README: all listed values are machine-learned estimates of what the stated method would give and should not be cited as calculations or measurements. Some random noise has been added.

When a single Nb interstitial with Cu on the W sublattice as its nearest neighbour in WS2 (P63/mmc) is treated with estimated HSE06, the pair binding energy (energy of the isolated neutral defects minus that of the neutral pair) is about 6.13 eV.
The pair dissociation energy (energy needed to split the neutral pair into isolated neutral defects) that estimated HSE06 assigns to the P_Se substitutional defect and Si occupying one Se site side by side in ZnSe is 0.2 eV.
For the 1NN complex of one Fe atom in place of a host Ga atom with the O vacancy in crystalline InGaZnO4, with Ga and Zn ordered in rows, estimated HSE06 gives the neutral complex binding energy as 0.4 eV.
For the binding energy (neutral pair relative to its separate neutral parts, positive if bound) for the nearest-neighbour pair of S at a site normally held by O and one H atom in an interstitial position in monoclinic ZrO2, the estimated HSE06 value is about -0.01 eV.
Based on estimated HSE06, the pair binding energy (energy of the isolated neutral defects minus that of the neutral pair) for the Mo interstitial directly beside substitutional Cl on the O site in BeO (P63mc) is estimated at about -1.6 eV.
With estimated HSE06, the neutral binding energy (referenced to the two isolated neutral defects, positive if pairing is favoured) for one Cu atom in place of a host Ce atom and one P atom in place of a host O atom in adjacent positions in the fluorite CeO2 lattice is about 4.9 eV.
Method: estimated HSE06; property: pair stabilization energy (energy saved by combining two neutral defects into a neutral complex); structure: the Ti adatom with a single Zr atom replacing Mo as its nearest neighbour in monolayer MoSe2; value: 1.6 eV.
For a single Fe interstitial immediately neighbouring a single Hf interstitial in BAs (F-43m), we find the estimated HSE06 neutral-pair binding energy to be 1.1 eV.
Q: What is the estimated HSE06 binding energy (drop in energy from two distant neutral defects to one neutral pair) for the 1NN complex of Bi on the As sublattice with O at a site normally held by As in BAs (F-43m)? A: about 0.73 eV.
With exchange and correlation described by estimated HSE06, the pair binding energy (energy of the isolated neutral defects minus that of the neutral pair) for the Cl interstitial next to Pd occupying one C site in diamond is about 2.89 eV.
Question: For a defect pair in SiO2 with one Pt atom in an interstitial position next to substitutional C on the O site, what is the neutral binding energy (referenced to the two isolated neutral defects, positive if pairing is favoured) in estimated HSE06? Answer: 5.9 eV.
The estimated HSE06 data give the neutral complex binding energy for the 1NN complex of substitutional C on the La site with the La vacancy in LaAlO3 as 4.3 eV.
